Estimates, from a fitted model

Columns: ML-estimated melting temperature [K]; ML-estimated enthalpy of formation [eV/atom]; ML-estimated Debye temperature [K]
Ag2PtSnSe4 = 976, -0.30, 161
LiFe2O3 (space group P-3m1, No. 164) = 1562, -1.80, 552
K3As2 = 944, -0.56, 198
TaH5 = 499, 0.09, 357
Pb2GeO5 = 1251, -1.40, 290
NiZn2 (space group P6222, No. 180) = 1081, -0.23, 356
PdOs2 = 2377, 0.09, 412
Ca3Pd2 = 1079, -0.60, 237
sodium hexafluorostannate = 980, -2.92, 306
tin tetrachloride = 290, -1.07, 135
CaAs2F12 = 408, -2.64, 227
Er6Os2In = 1526, -0.43, 204
Ta3Pb = 1988, 0.02, 185
BaGeSe3 = 1164, -1.22, 183
magnesium hexafluoroantimonate = 607, -2.63, 288
YbPd4 (space group I4/m, No. 87) = 1772, -0.56, 240